Surrogate-model predictions

Calculations on vacancy-mediated Hf_C (V_C partner) in charge state 0 in C (diamond-cubic) with estimated r2SCAN yield a rate-limiting migration barrier of 8.09 eV.

Calculations on a complex of one Be atom in an interstitial position and the V_O defect at nearest-neighbour separation in Hf0.5Zr0.5O2 in hafnia's polar orthorhombic form, with Hf and Zr in alternate (001) planes with ML-estimated HSE06 yield a binding energy of the -1 complex of 1.22 eV.

Calculations on the La_Y-Mn_Y pair in bixbyite Y2O3 with ML-predicted HSE06 yield a binding energy for La_Y(0) + Mn_Y(+1) → La_Y–Mn_Y(+1) of 0.23 eV.

With ML-estimated HSE06, we obtain for N at an interstitial site next to substitutional Hf on the Zr site in monoclinic ZrO2 (remark: shallow levels aren't counted) a +2/+1 transition level relative to the CBM (downward) of 3.17 eV.

Calculations on migration of the vanadium interstitial in 4H-carborundum (space group No. 186) (+3 charge state) with estimated r2SCAN yield a migration barrier of 2.47 eV.

With ML-predicted HSE06, we obtain for a nearest-neighbor pair of interstitial nitrogen and the gallium vacancy in hexagonal GaN a binding energy of the complex formed via v_Ga(+1) + N_i(+1) → v_Ga–N_i(+2) of 3.9 eV.

Calculations on Fe on Al's site next to O on N's site in wurtzite AlN with ML-estimated HSE06 (remark: shallow levels aren't counted) yield a transition level above valence band (0/-2) of 5.42 eV.

Calculations on interstitial Co next to interstitial O in diamond cubic Si with estimated HSE06 (remark: shallow levels aren't counted) yield a transition level above valence band (+1/0) of 1.11 eV.

With estimated HSE06, we obtain for a complex of an As_Ga substitution and an extra, interstitial K atom in zinc-blende GaAs a binding energy for all-neutral constituents of 0.37 eV.

With surrogate HSE06, we obtain for an interstitial Li atom next to the As_O substitutional defect in monoclinic HfO2 a binding energy (positive if they attract) (As_O(+1) + Li_i(+1) → As_O–Li_i(+2)) of 0.16 eV.

Calculations on a complex of Al substituting for In and Se substituting for O in bixbyite In2O3 (space group Ia-3) with estimated HSE06 yield a E_B (neutral) of 0.38 eV.

Calculations on a nearest-neighbor pair of a Cl atom at an interstitial site and Bi replacing a Ge atom in diamond-cubic Ge (space group Fd-3m) with ML-predicted HSE06 (remark: shallow levels aren't counted) yield a +2/+1 level below the conduction band minimum of 0.42 eV.